# Neural-network predictions for real and hypothetical materials (not first-principles results)

Y3Fe14Ag(20-21) surface (space group No. 189) / ML-r²SCAN / surface energy: 1.83 J/m²
InxAl1−xSb (x = 0.1875)/InxGa1−xAs (x = 0.5) heterostructure, pseudomorphic on InP(001) / ML-HSE06 + spin-orbit coupling (remark: this method failed a lab check) / hole barrier from the first layer into the second: 0.58 eV